Surrogate-model predictions

Compound; Space group; Case; Functional; Remark; Result
c-In2O3; -; N at a site normally held by O and the Te_O substitutional defect on neighbouring sites; estimated HSE06; -; binding energy of the complex formed via N_O(+1) + Te_O(0) → N_O–Te_O(+1) 1.32 eV
α-quartz SiO2; -; Ca substituting for Si paired with S on the O site; estimated HSE06; shallow levels aren't counted; thermodynamic charge transition level (-1/-2) from the valence band 4.55 eV
diamond cubic Si; Fd-3m; Ag_Si-Al_Si complex; ML-predicted HSE06; -; complex binding energy with E_F at mid-gap 0.8 eV
rutile GeO2; -; complex of a Li_Ge substitution and Sc on the Ge site; ML-HSE06; -; neutral-state association energy 1.4 eV
wurtzite ZnO; P63mc; As on O's site next to Li on Zn's site; ML-HSE06; shallow levels aren't counted; +2/+1 level, VBM-referenced 1.01 eV
4H-SiC; -; Be on Si's site next to interstitial N; surrogate HSE06; shallow levels aren't counted; transition level above valence band (0/-1) 1.41 eV
fluorite CaF2; -; vacancy left by a missing F atom directly beside Se substituting for F; ML-predicted HSE06; -; defect-pair binding energy for Se_F(-1) + v_F(-1) → Se_F–v_F(-2) 0.2 eV
ferroelectric orthorhombic HfO2; -; nearest-neighbour configuration of F occupying one O site and interstitial Cr; ML-predicted HSE06; shallow levels aren't counted; transition level above valence band (-2/-3) 5.5 eV